# Learned estimates of DFT results

Q: What does ML-r2SCAN meta-GGA give for gallium orthotantalate [C2/m]?
A: The vibrational free energy F_vib at T = 200 K is 61.6 meV atom⁻¹.

Q: What does ML-r²SCAN+rVV10 give for K₂La₂Hf₂GaS₉ [P1]?
A: The vibrational free energy F_vib at T = 200 K is 9.4 meV atom⁻¹.

Task: estimate the ML-r2SCAN meta-GGA result for MgZn₂H₆ [P2₁].
Answer: vibrational free energy F_vib at T = 200 K 132.0 meV atom⁻¹

Task: estimate the ML-r2SCAN meta-GGA result for ZnMnSeO [R32].
Answer: vibrational free energy F_vib at T = 200 K 17.7 meV atom⁻¹

Q: What does ML-r2SCAN meta-GGA give for CrFeIr₂ [Pmmm]?
A: The vibrational free energy F_vib at T = 200 K is 14.0 meV atom⁻¹.

Task: estimate the ML-r2SCAN meta-GGA result for TiPt2 [P2].
Answer: vibrational free energy F_vib at T = 200 K 0.3 meV atom⁻¹

Task: estimate the ML-r2SCAN meta-GGA result for CaMg7I16O48 [P21].
Answer: vibrational free energy F_vib at T = 200 K 52.5 meV atom⁻¹

Q: What does ML-r²SCAN+rVV10 give for Zn₂TeSe [Pbcn]?
A: The vibrational free energy F_vib at T = 200 K is -5.9 meV atom⁻¹.